According to ML-HSE06, a N-for-Se substitution in monoclinic SrB$_{2}$Se$_{4}$ (space group No. 9) (remark: further charges may be stable) has a transition level above valence band (0/-1) of 0.68 eV.

At the ML-r2SCAN+rVV10 with HSE06 band edges level, nickel oxide (100) on top of Ag$_{2}$BaSnS$_{4}$(001) shows a valence offset (film less substrate) of -0.56 eV.

At the ML-r2SCAN+rVV10 level, Ni(Al2H3N)2Cl2·4H2O (space group P21/c) shows a shear modulus of 11.8 GPa.

According to ML-r2SCAN, rhombohedral Y-Ta-In-Al compound Y$_{4}$Ta$_{2}$InAl (space group No. 166) has a plasma frequency of 2.92 eV.

At the ML-r2SCAN+rVV10 level, tetragonal Pt$_{2}$SeBr$_{2}$ (space group No. 141) shows a hole mass of 1.36 m_e.

At the ML-r2SCAN+rVV10 level, amorphous ZrO$_{2}$-MgO-B$_{2}$O$_{3}$-SiO$_{2}$ (22.3 mol% MgO, 9.6 mol% SiO$_{2}$ and 6.4 mol% B$_{2}$O$_{3}$, balance ZrO$_{2}$) (remark: a learned potential made the glass) shows a formation energy of -3.36 eV/atom.

At the ML-r2SCAN level, Co6IrAu (space group C2/m) shows a bulk modulus of 205 GPa.

According to ML-r2SCAN+rVV10, tetragonal K$_{5}$Sb$_{2}$P$_{7}$H$_{4}$O$_{22}$ (space group No. 86) has an estimated band gap of 4.69 eV.

At the ML-r2SCAN+rVV10 level, monolayer MoTe2 on Tl(0001) shows a unrelaxed work of separation of 0.48 J/m².

At the ML-r2SCAN+rVV10 with HSE06 band edges level, Cmcm AgCuS(010) on P63/mmc MoTe2(0001) shows a valence offset (film less substrate) of -0.41 eV.

At the ML-r2SCAN level, the (310) surface of Zr2Zn3 (space group P4/mbm) shows a surface energy of 1.80 J/m2.

At the ML-r2SCAN level, the beryllium telluride (001)–barium interface shows an interface energy of -2.84 J/m².

According to ML-r2SCAN+rVV10, amorphous Hf$_{0.47}$Sn$_{0.43}$Li$_{0.1}$O$_{1.61}$N$_{0.16}$ (remark: a learned potential made the glass) has a Young's modulus of 132 GPa.

According to ML-r2SCAN+rVV10, the TbMg(110)/monoclinic hafnium oxide (11$\bar{1}$) interface (remark: this method failed a lab check) has a work of separation of 1.78 J/m².

At the ML-r2SCAN level, the aluminum antimonide (110)–La$_{5}$Si$_{3}$ interface shows an interface energy of -0.69 J/m².

At the ML-PBEsol+SOC level, hexagonal Zr$_{5}$SiSb$_{3}$ (space group No. 193) shows a phonon-limited resistivity at 300 K of 60 μΩ cm.

According to ML-r2SCAN+rVV10 with HSE06 band edges, 1L germanium monosulfide on an iron(110) electrode (remark: this method failed a lab check) has an electron barrier of 1.09 eV.

According to ML-r2SCAN, orthorhombic Ta-Ti-Ir compound Ta$_{4}$Ti$_{3}$Ir (space group No. 47) has a plasma frequency of 4.10 eV.

According to ML-r2SCAN, AgIr on amorphous HfO2 with 7 O/nm² between them (remark: a learned potential made the glass; this method failed a lab check) has an effective work function of 5.70 eV.

According to ML-r2SCAN, Sc4GeTeS2 (space group P2/m) has a plasma frequency of 3.51 eV.

According to ML-r2SCAN+rVV10, the Cu$_{15}$Si$_{4}$(100)/indium(110) interface (remark: this method failed a lab check) has a work of separation of 1.94 J/m².

At the ML-r2SCAN level, the Zr_Cr–Cr_Zr double antisite in rhombohedral rubidium zirconium chromium telluride (RbZrCrTe$_{5}$) (space group No. 166) (charge: 0) shows an energy to exchange two nearby atoms of 0.49 eV.

At the ML-r2SCAN+rVV10 level, the titanium dioxide (110) (P4$_{2}$/mnm)/yttrium phosphate (100) interface (remark: this method failed a lab check) shows a work of separation of 0.79 J/m².

According to ML-r2SCAN, rhombohedral silver iridium sulfide (AgIrS$_{2}$) (space group No. 166) has an electronic permittivity of 10.7.

At the ML-r2SCAN+rVV10 level, orthorhombic Cu$_{4}$TeSe$_{3}$ (space group No. 31) shows a bulk modulus of 74 GPa.

At the ML-r2SCAN+U level, monoclinic NbLu$_{15}$YPr$_{3}$O$_{31}$ (space group No. 5) shows a bulk modulus of 156 GPa.

According to an ML model of a dielectric-dependent hybrid+SOC, SrHf0.5Ti0.5O3/BiYO3 on SrHf0.25Sn0.75O3(001) (remark: this method failed a lab check) has a hole barrier from the first layer into the second of -1.25 eV.

According to ML-r2SCAN+U, orthorhombic barium tellurite (space group No. 20) has a hole mass of 3.08 m_e.

At the ML-r2SCAN+rVV10 with HSE06 band edges level, NdRhO$_{3}$(001) on top of hexagonal silicon nitride (11$\bar{2}$0) (remark: 4f levels left out) shows a valence offset (film less substrate) of 0.17 eV.

According to ML-r2SCAN, the (001) surface of orthorhombic Ba-Ag-Zn compound BaAg$_{2}$Zn$_{2}$ (space group No. 62) has a surface energy of 0.71 J/m2.

At the ML-HSE06 level, hexagonal cesium aluminum gallium fluoride (Cs$_{3}$Al$_{2}$Ga$_{4}$F$_{21}$) (space group No. 194) shows a formation energy of -3.15 eV/atom.

According to ML-r2SCAN with HSE06 band edges, a P-on-As antisite defect in cubic Ga$_{4}$As$_{3}$P (space group No. 215) (at the defect's most favorable μ limit) (remark: further charges may be stable) has a formation energy with Fermi level in mid gap of 0.01 eV.